# Estimates from a network trained on simulations for real and hypothetical materials (not first-principles results)

Crystal & Space group & Method & Remark & Result \\
\hline
hexagonal HfTiCSe & P-6m2, hexagonal & ML-r2SCAN meta-GGA & - & maximum plasma energy ħω_p 2.9 eV \\
hexagonal Y₅Sn₃S & P6₃/mcm, hexagonal & ML-r2SCAN meta-GGA & - & D(E_F) 0.46 per eV per atom \\
InNiGe7Pd7Pt16 & Cmmm & ML-r2SCAN meta-GGA & - & unscreened free-electron (Drude) plasma energy 2.9 eV \\
monoclinic TlErP₂Se₇(10-1) surface & P2₁/c, monoclinic & ML-r²SCAN+rVV10 & 4f levels left out & estimated surface band gap 1.8 eV \\